According to ML-r²SCAN, Co5Si (Amm2) has a phonon-limited resistivity at 300 K of 19.7 μΩ cm. According to ML-r2SCAN+rVV10, the potassium thallium plutonium selenide K3TlPu2Se6 (C2/m, #12) has a hole mass of 2.04 m_e. According to ML-r²SCAN, the (110) surface of intermetallic YZr2Sn (I4/mmm, #139) has an adsorption energy of H by r2SCAN of -1.10 eV. According to ML-r2SCAN+U, the titanium chromium cobalt fluoride Ti2CrCoF12 (Cm, #8) (remark: without LO-TO splitting) has a highest zone-center phonon of 686 cm⁻¹. At the ML-r2SCAN+rVV10 level, cubic Th(111) on top of trigonal MgBe2N2(10-11) (remark: this method failed a lab check) shows a work of separation of 0.97 J/m². At the ML-r2SCAN+rVV10 level, non-crystalline Nb63Sb25Se12 (remark: a learned potential made the glass) shows a Young's modulus of 101 GPa. According to ML-optB86b-vdW, InHf2S4 (Cmcm) has a formation energy of -1.37 eV per atom. According to ML-r²SCAN, YAlCoSiSn2 (P21) has a bulk modulus of 92 GPa. According to ML-r²SCAN, Mg5SnO4(BO3)2 (P2/m, #10) has a shear modulus of 80 GPa. According to ML-r²SCAN, the RhAu/Al2O3 interface (remark: a learned potential made the glass) has a unrelaxed work of separation of 0.63 J/m². At the ML-r2SCAN+D3 level, non-crystalline Te58Se23As12Ga7 (remark: a learned potential made the glass) shows an estimated gap without tail states of 1.01 eV. According to ML-r²SCAN, TiSi2Se5S4 (P-1, #2) has an electronic permittivity by r2SCAN of 6.26. At the ML-DD-RSH-CAM level, the nitrogen vacancy in magnesium tungsten nitride MgWN2 (P6_3/mmc, #194) (remark: further charges may be stable) shows a transition level above valence band (+1/0) of 0.32 eV. At the ML-r2SCAN+rVV10 level, the tin selenide SnSe3 (P2, #3) shows an electron effective mass of 0.38 electron masses. At the ML-r²SCAN level, the actinium aluminum sulfide Ac3AlS6 (Cmc2_1, #36) shows a mean lattice thermal conductivity with one isotope of each element at 300 K by the Boltzmann equation in r2SCAN of 2.72 W/(m K). At the ML-r²SCAN level, CaTi6InCu5W2 (Pnma) (remark: without LO-TO splitting) shows a highest zone-center phonon of 320 cm⁻¹.